Rb2Mg5Sb4 in Cmcm by ML-r2SCAN shifted to the HSE06 gap => refractive-index anisotropy at 589 nm 0.120
monoclinic BaZrP<sub>2</sub>O<sub>8</sub> in C2/m, #12 by ML-r2SCAN+rVV10 shifted to the HSE06 gap => refractive-index anisotropy at 589 nm 0.041
tetragonal NpOCl<sub>4</sub> in I4/m, #87 by ML-r2SCAN+rVV10 shifted to the HSE06 gap => refractive-index anisotropy at 589 nm 0.40
monoclinic C<sub>8</sub>H<sub>8</sub>Cl<sub>2</sub>O in P2<sub>1</sub>, #4 by ML-r2SCAN+rVV10 shifted to the HSE06 gap => refractive-index anisotropy at 589 nm 0.203
hexagonal Mg<sub>7</sub>Fe<sub>6</sub>F<sub>5</sub> in P6<sub>3</sub>mc, #186 by ML-r2SCAN+U shifted to the HSE06 gap => refractive-index anisotropy at 589 nm 0.77
hexagonal Fe<sub>12</sub>TlO<sub>19</sub> in P6<sub>3</sub>/mmc, #194 by ML-r2SCAN+U shifted to the HSE06 gap => refractive-index anisotropy at 589 nm 0.086
tetragonal Pb<sub>2</sub>MnO<sub>4</sub> in P4<sub>2</sub>/mbc, #135 by ML-r2SCAN shifted to the HSE06 gap => refractive-index anisotropy at 589 nm 0.089
trigonal HgAuTlF<sub>6</sub> in P312, #149 by ML-r2SCAN shifted to the HSE06 gap => refractive-index anisotropy at 589 nm 0.081
trigonal CoH<sub>2</sub>I<sub>2</sub> in P-3m1, #164 by ML-r2SCAN+rVV10 shifted to the HSE06 gap => refractive-index anisotropy at 589 nm 0.110
monoclinic SnCr<sub>3</sub>P<sub>4</sub>O<sub>16</sub> in Pm, #6 by ML-r2SCAN+U shifted to the HSE06 gap => refractive-index anisotropy at 589 nm 0.053
orthorhombic ordered ZrI<sub>0.5</sub>Cl<sub>2.5</sub> in Amm2, #38 by ML-r2SCAN+rVV10 shifted to the HSE06 gap => refractive-index anisotropy at 589 nm 1.29
tetragonal Au<sub>2</sub>Tl<sub>3</sub>Cl in P4/mmm, #123 by ML-r2SCAN shifted to the HSE06 gap + SOC => refractive-index anisotropy at 589 nm 0.31
La2N2S in C2/c by ML-r2SCAN shifted to the HSE06 gap => refractive-index anisotropy at 589 nm 0.39
monoclinic NiAs<sub>2</sub> in C2/c, #15 by ML-r2SCAN shifted to the HSE06 gap => refractive-index anisotropy at 589 nm 0.75
monoclinic C<sub>7</sub>H<sub>7</sub>MgNO<sub>6</sub> in C2/c, #15 by ML-r2SCAN+rVV10 shifted to the HSE06 gap => refractive-index anisotropy at 589 nm 0.32
rhombohedral BaSiF<sub>6</sub> in R-3m, #166 by ML-r2SCAN+rVV10 shifted to the HSE06 gap => refractive-index anisotropy at 589 nm 0.0096
GdCrO4 in I4122 by ML-r2SCAN+U shifted to the HSE06 gap => refractive-index anisotropy at 589 nm 0.29
monoclinic Bi<sub>2</sub>AgSe<sub>3</sub>F in P2<sub>1</sub>/m, #11 by ML-r2SCAN shifted to the HSE06 gap + SOC => refractive-index anisotropy at 589 nm 0.96
C30H15ClN9 in P1 by ML-r2SCAN+rVV10 shifted to the HSE06 gap => refractive-index anisotropy at 589 nm 1.16
monoclinic BiNaSrS<sub>3</sub> in P2<sub>1</sub>/m, #11 by ML-r2SCAN shifted to the HSE06 gap + SOC => refractive-index anisotropy at 589 nm 0.33
Al4Zn2Po7Te in I-4 by ML-r2SCAN shifted to the HSE06 gap + SOC => refractive-index anisotropy at 589 nm 0.046
K3TiF6 in P-1 by ML-r2SCAN+U shifted to the HSE06 gap => refractive-index anisotropy at 589 nm 0.0089
monoclinic VAlSe<sub>2</sub>O<sub>8</sub> in P2<sub>1</sub>/c, #14 by ML-r2SCAN+U shifted to the HSE06 gap => refractive-index anisotropy at 589 nm 0.130
orthorhombic SbPS<sub>4</sub> in C222<sub>1</sub>, #20 by ML-r2SCAN+rVV10 shifted to the HSE06 gap => refractive-index anisotropy at 589 nm 0.35